compound	theory	remark	barrier height for holes going from the film to the substrate [eV]
cubic Rb$_2$O (111)/cubic SnTe (100) heterostructure	ML-r²SCAN+rVV10 with HSE06 band edges	-	-0.17
tetragonal Ca$_4$As$_2$O (001)/cubic La$_2$O$_3$ (110) heterostructure	ML-r²SCAN+rVV10 with HSE06 band edges	-	3.16
trigonal CaO$_2$H$_2$ (0001)/hexagonal MoO$_2$ (0001) heterostructure, coincidence cell 2	ML-r²SCAN+rVV10 with HSE06 band edges	-	0.02
P63/mmc MoTe2(0001) on F-43m GaAs(111)B, fit 2	ML-r²SCAN+rVV10 with HSE06 band edges	-	-0.75
antifluorite Na$_2$Te (110)/cubic GaP (110) heterostructure	ML-r²SCAN+rVV10 with HSE06 band edges	-	-0.70
hexagonal ZnS (10$\bar{1}$0)/α-B$_6$O (0001) heterostructure	ML-r²SCAN+rVV10 with HSE06 band edges	-	0.14
tetragonal GeO$_2$ (110)/antifluorite Mg$_2$Si (110) heterostructure, coincidence cell 2	ML-r²SCAN+rVV10 with HSE06 band edges	-	-3.28
rhombohedral Th$_3$N$_4$ (0001)/tetragonal SnO$_2$ (110) heterostructure	ML-r²SCAN+rVV10 with HSE06 band edges	-	2.75
half-Heusler LiZnP (110)/cubic AlP (110) heterostructure	ML-r²SCAN+rVV10 with HSE06 band edges	-	0.94
C2/c Nb2O5(100) on P-4m2 Ga2AsP(001) [zincblende (100)], fit 4	ML-r²SCAN+rVV10 with HSE06 band edges	-	-3.57
rhombohedral KPrS$_2$ (10$\bar{1}$4)/cubic InSb (100) heterostructure, coincidence cell 2	ML-r²SCAN+rVV10 with HSE06 band edges	4f levels left out	-2.22
cubic CdF$_2$ (111)/orthorhombic PdF$_4$ (100) heterostructure	ML-r²SCAN+rVV10 with HSE06 band edges	-	0.15